Approximate values from a learned model for known or invented materials (not first-principles results).

CuInSe2 (space group #122), Mg incorporated on the Cu sublattice by ML-r²SCAN with HSE06 band edges (remark: further charges may be stable) => donor level (1+/0) above Ev 0.8 eV
BaNb2O6 (space group #55), F incorporated on the O sublattice by ML-HSE06 hybrid DFT (remark: further charges may be stable) => donor level (1+/0) above Ev 3.7 eV
Zn2WO4 (space group C2/c), Cl on O's site by ML-HSE06 hybrid DFT (remark: further charges may be stable) => donor level (1+/0) above Ev 0.7 eV
O3SiSr (space group #221), Pr incorporated on the Sr sublattice by ML-HSE06 hybrid DFT (remark: further charges may be stable; 4f levels left out) => donor level (1+/0) above Ev 4.8 eV